# Predictions of a model fitted to DFT

With ML-HSE06 + SOC, we obtain for GaAs0.4375P0.5625/GaAs0.875Sb0.125 on GaP(001) (remark: this method failed a lab check) a valence-band offset (GaAs0.4375P0.5625 minus GaAs0.875Sb0.125) of -0.61 eV.
Calculations on the Hg0.25Mg0.75Se/AlSb interface on InAs(001) with ML-HSE06 + SOC (remark: this method failed a lab check) yield a valence-band offset (Hg0.25Mg0.75Se minus AlSb) of -1.49 eV.
With ML-HSE06 + SOC, we obtain for the InSb/In0.5Al0.125Ga0.375Sb interface on CdTe(001) (remark: this method failed a lab check) a valence-band offset (InSb minus In0.5Al0.125Ga0.375Sb) of 0.03 eV.
Calculations on MgSe/In0.25Al0.75As0.3125Sb0.6875 on In0.1875Al0.8125Sb(001) with ML-HSE06 + SOC (remark: this method failed a lab check) yield a valence-band offset (MgSe minus In0.25Al0.75As0.3125Sb0.6875) of -1.90 eV.
With ML-HSE06 + SOC, we obtain for Zn0.125Cd0.1875Mg0.6875S/Si0.0625Ge0.9375 on Ge(110) (remark: this method failed a lab check) a valence-band offset (Zn0.125Cd0.1875Mg0.6875S minus Si0.0625Ge0.9375) of -2.48 eV.
With ML-HSE06 + SOC, we obtain for the In0.6875Ga0.3125As0.75Sb0.25/GaP0.25Sb0.75 interface on Ge(110) (remark: this method failed a lab check) a valence-band offset (In0.6875Ga0.3125As0.75Sb0.25 minus GaP0.25Sb0.75) of -0.13 eV.
With ML-HSE06 + SOC, we obtain for the In0.1875Ga0.8125Sb/In0.6875Al0.3125As0.75Sb0.25 interface on InP(001) (remark: this method failed a lab check) a valence-band offset (In0.1875Ga0.8125Sb minus In0.6875Al0.3125As0.75Sb0.25) of 0.69 eV.
With ML-HSE06 + SOC, we obtain for the InAs0.0625P0.9375/In0.8125Al0.1875P interface on In0.9375Ga0.0625P(001) (remark: this method failed a lab check) a valence-band offset (InAs0.0625P0.9375 minus In0.8125Al0.1875P) of 0.13 eV.
Calculations on GaAs0.0625P0.9375/Al0.875Ga0.125As on AlAs0.1875P0.8125(001) with ML-HSE06 + SOC (remark: this method failed a lab check) yield a valence-band offset (GaAs0.0625P0.9375 minus Al0.875Ga0.125As) of -0.04 eV.
Calculations on the AlAs0.5625P0.25Sb0.1875/ZnS0.125Se0.875 interface on Ge(001) with ML-HSE06 + SOC (remark: this method failed a lab check) yield a valence-band offset (AlAs0.5625P0.25Sb0.1875 minus ZnS0.125Se0.875) of 0.76 eV.
Calculations on the Hg0.3125Mg0.6875S/In0.1875Al0.8125As interface on GaAs(001) with ML-HSE06 + SOC (remark: this method failed a lab check) yield a valence-band offset (Hg0.3125Mg0.6875S minus In0.1875Al0.8125As) of -1.36 eV.
Calculations on the In0.1875Ga0.8125As0.625Sb0.375/In0.6875Ga0.3125As0.5P0.5 interface on In0.75Al0.25As(001) with ML-HSE06 + SOC (remark: this method failed a lab check) yield a valence-band offset (In0.1875Ga0.8125As0.625Sb0.375 minus In0.6875Ga0.3125As0.5P0.5) of 0.45 eV.
With ML-HSE06 + SOC, we obtain for the In0.6875Al0.25Ga0.0625P/Al0.5625Ga0.4375As0.375Sb0.625 interface on InP(110) (remark: this method failed a lab check) a valence-band offset (In0.6875Al0.25Ga0.0625P minus Al0.5625Ga0.4375As0.375Sb0.625) of -0.81 eV.
Calculations on the InP/InP0.625Sb0.375 interface on InP(001) with ML-HSE06 + SOC (remark: this method failed a lab check) yield a valence-band offset (InP minus InP0.625Sb0.375) of -0.86 eV.
Calculations on Al0.9375Ga0.0625As0.75Sb0.25/In0.125Al0.125Ga0.75As on GaAs(001) with ML-HSE06 + SOC (remark: this method failed a lab check) yield a valence-band offset (Al0.9375Ga0.0625As0.75Sb0.25 minus In0.125Al0.125Ga0.75As) of -0.03 eV.
Calculations on the Al0.9375Ga0.0625N/In0.125Al0.375Ga0.5N interface on GaN(0001) with ML-HSE06 + SOC (remark: this method failed a lab check) yield a valence-band offset (Al0.9375Ga0.0625N minus In0.125Al0.375Ga0.5N) of -0.40 eV.
With ML-HSE06 + SOC, we obtain for AlP/In0.5625Al0.4375As0.3125Sb0.6875 on GaSb(001) (remark: this method failed a lab check) a valence-band offset (AlP minus In0.5625Al0.4375As0.3125Sb0.6875) of -0.76 eV.
With ML-HSE06 + SOC, we obtain for GaP/GaAs0.25P0.75 on GaAs(001) (remark: this method failed a lab check) a valence-band offset (GaP minus GaAs0.25P0.75) of -0.08 eV.
With ML-HSE06 + SOC, we obtain for In0.0625Ga0.9375As0.6875P0.3125/In0.4375Ga0.5625As on GaP0.5625Sb0.4375(001) (remark: this method failed a lab check) a valence-band offset (In0.0625Ga0.9375As0.6875P0.3125 minus In0.4375Ga0.5625As) of -0.13 eV.
Calculations on the Al0.875Ga0.125Sb/In0.375Al0.625Sb interface on GaSb(001) with ML-HSE06 + SOC (remark: this method failed a lab check) yield a valence-band offset (Al0.875Ga0.125Sb minus In0.375Al0.625Sb) of -0.23 eV.
With ML-HSE06 + SOC, we obtain for the InAs/Hg0.1875Zn0.8125Se0.25Te0.75 interface on InP(001) (remark: this method failed a lab check) a valence-band offset (InAs minus Hg0.1875Zn0.8125Se0.25Te0.75) of 0.05 eV.
With ML-HSE06 + SOC, we obtain for the MgS0.125Se0.8125Te0.0625/InP interface on In0.5625Al0.4375As(001) (remark: this method failed a lab check) a valence-band offset (MgS0.125Se0.8125Te0.0625 minus InP) of -1.06 eV.
With ML-HSE06 + SOC, we obtain for the GaAs0.5Sb0.5/In0.75Ga0.25As interface on InP(110) (remark: this method failed a lab check) a valence-band offset (GaAs0.5Sb0.5 minus In0.75Ga0.25As) of 0.28 eV.
Calculations on GaAs0.875P0.125/In0.125Al0.75Ga0.125P0.8125Sb0.1875 on In0.1875Ga0.8125As(001) with ML-HSE06 + SOC (remark: this method failed a lab check) yield a valence-band offset (GaAs0.875P0.125 minus In0.125Al0.75Ga0.125P0.8125Sb0.1875) of 0.38 eV.
Calculations on the In0.5Al0.375Ga0.125As/In0.125Al0.25Ga0.625As0.125Sb0.875 interface on In0.3125Ga0.6875Sb(001) with ML-HSE06 + SOC (remark: this method failed a lab check) yield a valence-band offset (In0.5Al0.375Ga0.125As minus In0.125Al0.25Ga0.625As0.125Sb0.875) of -0.40 eV.
With ML-HSE06 + SOC, we obtain for the In0.125Ga0.875As0.1875Sb0.8125/AlSb interface on Al0.3125Ga0.6875P(001) (remark: this method failed a lab check) a valence-band offset (In0.125Ga0.875As0.1875Sb0.8125 minus AlSb) of 0.42 eV.
Calculations on the In0.1875Ga0.8125As0.3125Sb0.6875/AlP interface on GaAs0.5P0.5(110) with ML-HSE06 + SOC (remark: this method failed a lab check) yield a valence-band offset (In0.1875Ga0.8125As0.3125Sb0.6875 minus AlP) of 2.13 eV.
With ML-HSE06 + SOC, we obtain for Zn0.25Cd0.75Se/Cd0.625Mg0.375S0.6875Se0.3125 on Zn0.25Cd0.75Se(001) (remark: this method failed a lab check) a valence-band offset (Zn0.25Cd0.75Se minus Cd0.625Mg0.375S0.6875Se0.3125) of 0.53 eV.
With ML-HSE06 + SOC, we obtain for the MgS/ZnS0.3125Te0.6875 interface on InP(001) (remark: this method failed a lab check) a valence-band offset (MgS minus ZnS0.3125Te0.6875) of -2.06 eV.
With ML-HSE06 + SOC, we obtain for the GaAs0.4375Sb0.5625/InAs0.375P0.625 interface on InP(110) (remark: this method failed a lab check) a valence-band offset (GaAs0.4375Sb0.5625 minus InAs0.375P0.625) of 0.61 eV.
With ML-HSE06 + SOC, we obtain for the CdS0.8125Te0.1875/In0.75Al0.25As interface on Al0.875Ga0.125As(001) (remark: this method failed a lab check) a valence-band offset (CdS0.8125Te0.1875 minus In0.75Al0.25As) of -0.78 eV.
Calculations on Al0.6875Ga0.3125P/Al0.375Ga0.625As0.5625P0.4375 on Al0.6875Ga0.3125P(001) with ML-HSE06 + SOC (remark: this method failed a lab check) yield a valence-band offset (Al0.6875Ga0.3125P minus Al0.375Ga0.625As0.5625P0.4375) of -0.62 eV.